Estimated by a model fitted to DFT

{"formula": "Mo2N(001) on top of LaSe(100)", "xc": "ML-predicted r2SCAN+rVV10", "work of separation [J/m²]": 1.89}
{"formula": "KCuO2(010) on top of LiF(100)", "xc": "ML-predicted r2SCAN+rVV10", "work of separation [J/m²]": 0.2}
{"formula": "Mo-terminated SrMoO3(001) (cubic perovskite structure) covered by Re(0001)", "xc": "ML-predicted r2SCAN+rVV10", "remark": "this method has passed no lab check, and failed one on pairs that react", "work of separation [J/m²]": 2.83}
{"formula": "Pm-3m PaIr3(111) on P-6m2 GaSe(0001)", "xc": "ML-predicted r2SCAN+rVV10", "remark": "this method failed a lab check: work of separation", "work of separation [J/m²]": 1.04}
{"formula": "Cr(111) on top of PtSn(10-10)", "xc": "ML-predicted r2SCAN+rVV10", "work of separation [J/m²]": 3.23}
{"formula": "V3B4(001) on top of V(110)", "xc": "ML-predicted r2SCAN+rVV10", "work of separation [J/m²]": 5.56}
{"formula": "AlTi4N3(0001) on top of Ag(111)", "xc": "ML-predicted r2SCAN+rVV10", "work of separation [J/m²]": 3.62}
{"formula": "TbMg(110) on top of Ba3In2O6(001)", "xc": "ML-predicted r2SCAN+rVV10", "remark": "this method failed a lab check: work of separation", "work of separation [J/m²]": 1.98}